Properties predicted by machine learning for real and hypothetical materials

## Al7Ca2InO16Sr2 (space group Imm2)
ML-r2SCAN results
static dielectric constant: 11

## N2NiO6 (space group Pa-3)
ML-r²SCAN+U and HSE06 results
static dielectric constant: 4.8